Machine-learning estimates, not calculations

## PdCoO2(01-15) (R-3m) deposited on AgAlTe2(101) (I-42d)
ML-estimated r²SCAN+rVV10 results
remark: this method failed a lab check: work of separation
work of separation W_sep: 1.53 J/m2

## Zr5Te4(100) (I4/m) deposited on HoTl(110) (Pm-3m)
ML-estimated r²SCAN+rVV10 results
work of separation W_sep: 1.22 J/m2

## NaCl(100) (Fm-3m) deposited on LiC(101) (Immm)
ML-estimated r²SCAN+rVV10 results
work of separation W_sep: 0.42 J/m2

## BiFeO3(11-20) (R3c) deposited on AlGaAs2(112) (P-4m2) [zincblende (110)]
ML-estimated r²SCAN+rVV10 results
work of separation W_sep: 1.74 J/m2

## Al(111) (Fm-3m) deposited on RbLaS2(10-14) (R-3m)
ML-estimated r²SCAN+rVV10 results
remark: this method failed a lab check: work of separation
work of separation W_sep: 0.56 J/m2

## Pt2Si3(10-10) (P6_3/mmc) deposited on Na(110) (Im-3m)
ML-estimated r²SCAN+rVV10 results
work of separation W_sep: 1.58 J/m2

## Mo3Te4(11-20) (R-3) deposited on AlGaAs2(100) (P-4m2) [zincblende (110)]
ML-estimated r²SCAN+rVV10 results
remark: this method failed a lab check: work of separation
work of separation W_sep: 0.6 J/m2

## Al(111) (Fm-3m) deposited on ThRh3(100) (Pm-3m)
ML-estimated r²SCAN+rVV10 results
work of separation W_sep: 5.47 J/m2

## Fm-3m Al(100) on C2/m TaSb2(10-1)
ML-estimated r²SCAN+rVV10 results
work of separation W_sep: 1.14 J/m2

## Si(110) (Fd-3m) deposited on Bi2Al4O9(010) (Pbam)
ML-estimated r²SCAN+rVV10 results
work of separation W_sep: 1.38 J/m2

## I4/mcm Co2B(101) on P63/mmc Dy(0001)
ML-estimated r²SCAN+rVV10 results
work of separation W_sep: 3.93 J/m2

## SiC(110) (F-43m) deposited on HfS3(001) (P2_1/m)
ML-estimated r²SCAN+rVV10 results
work of separation W_sep: 0.79 J/m2

## MoP(0001) (P-6m2) deposited on KMgF3(100) (Pm-3m)
ML-estimated r²SCAN+rVV10 results
remark: this method failed a lab check: work of separation
work of separation W_sep: 1.12 J/m2

## PtIn2(110) (Fm-3m) deposited on SiTe2(01-11) (P-3m1)
ML-estimated r²SCAN+rVV10 results
work of separation W_sep: 0.98 J/m2

## LaCuOS(001) (P4/nmm) deposited on BaH2(100) (Pnma)
ML-estimated r²SCAN+rVV10 results
work of separation W_sep: 1.58 J/m2

## Ti(0001) (P6_3/mmc) deposited on Cu(100) (Fm-3m)
ML-estimated r²SCAN+rVV10 results
work of separation W_sep: 4.27 J/m2

## Hf5Ge3(10-10) (P6_3/mcm) deposited on ZrW2(110) (Fd-3m)
ML-estimated r²SCAN+rVV10 results
work of separation W_sep: 6.15 J/m2

## film of CuPd(110) on La2O3(0001)
ML-estimated r²SCAN+rVV10 results
remark: this method failed a lab check: a work of adhesion's change between two substrates
work of separation W_sep: 1.1 J/m2

## Ca(111) (Fm-3m) deposited on CdTe(100) (F-43m)
ML-estimated r²SCAN+rVV10 results
remark: this method failed a lab check: work of separation
work of separation W_sep: 1.45 J/m2

## ZnSiAs2(101) (I-42d) deposited on AlAs(110) (F-43m)
ML-estimated r²SCAN+rVV10 results
work of separation W_sep: 0.9 J/m2

## CuSbS2(001) (Pnma) deposited on AgCu2PS4(010) (Pmn2_1)
ML-estimated r²SCAN+rVV10 results
work of separation W_sep: 0.69 J/m2

## SrAg5(0001) (P6/mmm) deposited on Rb2HgO2(001) (I4/mmm)
ML-estimated r²SCAN+rVV10 results
remark: this method failed a lab check: work of separation
work of separation W_sep: 0.32 J/m2

## Zr2Si(101) (I4/mcm) deposited on Ta5B6(010) (Cmmm)
ML-estimated r²SCAN+rVV10 results
work of separation W_sep: 4.16 J/m2

## P63/mmc Tm(0001) on Fm-3m LaSe(100)
ML-estimated r²SCAN+rVV10 results
work of separation W_sep: 1.54 J/m2